ML estimates for materials that may not exist.

ML-r2SCAN+rVV10 gives the CoAl(110)/MoO2(100) interface (remark: this method failed a lab check) a work of separation of 1.94 J/m².
ML-r2SCAN+rVV10 predicts that the TaSe2–single-layer HfSe2 interface has a unrelaxed work of separation of 0.26 J/m².
ML-r²SCAN gives Au3GaAl2O6 in P-3m1 an electronic permittivity by r2SCAN of 7.35.
ML-RPBE gives a (001)-oriented Mo3Sc4PdAgIn3 surface in I-4m2, #119 an adsorption energy of O by RPBE of -0.50 eV.
ML-r2SCAN+rVV10 predicts that Ag2SbTe in P-6m2, #187 has a shear modulus of 16.7 GPa.
ML-r²SCAN predicts that Sr2NiZn in Amm2, #38 has a formation energy of -0.07 eV per atom.
ML-r²SCAN predicts that a (001)-oriented Eu5SiO4Cl6 surface in C2/c, #15 has a surface energy of 0.41 J/m².
ML-r2SCAN+rVV10 with HSE06 band edges gives an AlSb(110)/RbI(110) stack a valence offset (film less substrate) of 2.44 eV.
ML-r2SCAN+rVV10 predicts that Bi(0001) on Zr-ended SrZrO3(101) (orthorhombic perovskite structure) (remark: this method failed a lab check) has a work of separation of 0.43 J/m².
ML-r²SCAN predicts that NpPt4 in C2/m has a phonon-limited resistivity at 300 K of 44.6 μΩ cm.
ML-r²SCAN predicts that a (11-1)-oriented Ti2Ta3Si4 surface in P2_1/c, #14 has a surface energy of 2.37 J/m².
ML-r2SCAN+rVV10 gives CsNaCl2 in P4/nmm (remark: without LO-TO splitting) a highest zone-center phonon of 236 cm⁻¹.
ML-HSE06 + spin-orbit coupling predicts that the junction between Al0.3125Ga0.6875As and Al0.0625Ga0.9375As (substrate: GaAs(110)) (remark: this method failed a lab check) has a hole barrier from the first layer into the second of -0.14 eV.
ML-r²SCAN predicts that ScPtGa2 in Cmcm, #63 has a plasma frequency of 4.32 eV.
ML-r²SCAN gives ordered Hf0.125Ti0.875O2 in P-42m, #111 a hole mass of 2.73 m_e.
ML-r²SCAN predicts that a-Al2O3 with a Ni3Fe overlayer (remark: a learned potential made the glass) has a unrelaxed work of separation of 1.61 J/m².